Rough figures, taken from calculations and perturbed at random.

The transition level above valence band (+4/+2) for a La-on-Zr substitution paired with a N-on-O substitution in ordered Hf₀.₅Zr₀.₅O₂ (No. 7, an ordered alloy) (remark: La_Zr–N_O(+4) has rearranged away from the named sites; La_Zr–N_O(+4) may not be converged), according to approximate r2SCAN meta-GGA, is -0.03 eV.
In approximate HSE06 hybrid DFT, the transition level above valence band (+3/+2) associated with a Cl-on-O substitution paired with H at an interstitial site in alpha-Al₂O₃ (remark: a lower state of Cl_O–H_i(+3) may be missing) is 0.4 eV.
For a system consisting of a F-on-O substitution paired with a missing O atom in monoclinic HfO₂, the approximate PBE0 transition level above valence band (0/-1) is about 5.80 eV.
The table lists the approximate HSE06 hybrid DFT transition level above valence band (-1/-2) for a Ge-on-Al substitution paired with a Zr-on-Al substitution in wurtzite AlN (No. 186) (remark: the host may rearrange around Ge_Al–Zr_Al(-2)) as about 5.76 eV.
